Crystal & Space group & Theory & Remark & Result \\
\hline
Ac$_{4}$P$_{3}$Se & Cmmm & ML-r²SCAN & - & maximum plasma energy ħω_p 3.5 eV \\
amorphous bismuth oxynitride (BiO$_{0.422}$N$_{0.719}$) & - & ML-r²SCAN with HSE06's shift & a learned potential made the glass; this method failed a lab check & n(633 nm) 2.55 \\
SeBe$_{5}$ & I4/mcm & ML-r²SCAN & - & root mean square (RMS) electron velocity on the Fermi surface 6.6 ×10⁵ m/s \\
HfF$_{4}$ (hafnium tetrafluoride) & I4$_{1}$/amd & ML-HSE06 & - & predicted electronic band gap E$_{g}$ with SOC included 8.8 eV \\
CaAsO3 & P-1 & ML-r²SCAN & - & summed IR intensity ΣI_IR 3076 km/mol \\
BiZn$_{7}$O$_{3}$F$_{13}$ & Pca2$_{1}$ & ML-r²SCAN+rVV10 & - & energy spacing of the two uppermost valence bands 0.00 eV \\
strontium cadmium cobalt fluoride SrCd$_{2}$CoF$_{8}$ & I$\bar{4}$ & ML-r²SCAN+U & - & B/G 4.0 \\
cesium strontium protactinium sulfide CsSrPaS$_{4}$ & Imma & ML-HSE06 & - & predicted electronic band gap E$_{g}$ with SOC included 2.7 eV \\
BaCu$_{2}$Ga$_{2}$ intermetallic & I4/mmm & ML-r²SCAN & - & imaginary part of the dielectric constant due to interband transitions at 1.5 eV 25 \\
Ru2Co5B4 & Fmmm & ML-r²SCAN & - & reflectivity at 650 nm 57 % \\
Zn$_{2}$MnAl intermetallic & I$\bar{4}$3d & ML-r²SCAN & - & crystal binding energy relative to isolated atoms 2.5 eV/atom \\
Pd2Al5 & I4/mmm & ML-r²SCAN & - & imaginary part of the dielectric constant due to interband transitions at 0.5 eV 43 \\